Surrogate-model predictions

La(001)/zircon-structured YPO4(100) interface / surrogate r2SCAN+rVV10 (remark: this method failed a lab check: a work of adhesion's change between two substrates) / work of separation W_sep: 1.1 J m-2